Properties predicted by machine learning.

Task: estimate the ML-r²SCAN+rVV10 result for P21 Te2O5(001) on F-43m CdTe(110) (remark: this method failed a lab check).
Answer: ideal work of separation (W_sep) 0.43 J m⁻²

Task: estimate the ML-r²SCAN+rVV10 result for the Pnma GeSe(100)/P63mc ZnO(11-20) interface (remark: this method failed a lab check).
Answer: ideal work of separation (W_sep) 0.73 J m⁻²

Q: What does ML-r²SCAN+rVV10 give for the Fm-3m AgCl(100)/P21/c TaON(100) interface (remark: this method failed a lab check)?
A: The ideal work of separation (W_sep) is 0.77 J m⁻².

Q: What does ML-r²SCAN+rVV10 give for Fd-3m La2Zr2O7(110) on P4/nmm BiOF(001), fit 2 (remark: this method failed a lab check)?
A: The ideal work of separation (W_sep) is 0.58 J m⁻².